Learned estimates of DFT results for materials that may not exist (not simulated directly).

We ran ML-DFT (r2SCAN) on RuRhIn2 in P4/mmm, tetragonal and found that its vibrational free energy (1000 K) is -414 meV/atom.

We ran ML-DFT (r2SCAN) on Cu2Te2O5Cl2 in P-4 and found that its vibrational free energy (1000 K) is -302 meV/atom.

We ran ML-r2SCAN+rVV10 on Cd2BeTe3 in Cc, monoclinic and found that its vibrational free energy (1000 K) is -464 meV/atom.

We ran ML-DFT (r2SCAN) on Pd3In in Pm-3m and found that its vibrational free energy (1000 K) is -460 meV/atom.

We ran ML-DFT (r2SCAN) on IrSn2 in I4/mcm, tetragonal and found that its vibrational free energy (1000 K) is -479 meV/atom.

When Nb3ZnGe15B2 in P6/mmm is calculated with ML-DFT (r2SCAN), the vibrational free energy (1000 K) is -362 meV/atom.

We ran ML-r2SCAN+U on ScMnTeO6 in P312, trigonal and found that its vibrational free energy (1000 K) is -180 meV/atom.

We ran ML-DFT (r2SCAN) on Li2Co3B5 in P6/mmm, hexagonal and found that its vibrational free energy (1000 K) is -142 meV/atom.